Estimates for ideal, clean interfaces

the Fddd Sc2Se3(001)/F-43m ZnTe(110) interface was studied in estimated r²SCAN+rVV10, where its work of interfacial separation equals 0.3 J/m². the Pm-3m LaB6(111)/Pm-3m CoGa(110) interface was studied in estimated r²SCAN+rVV10, where its work of interfacial separation equals 2.1 J/m².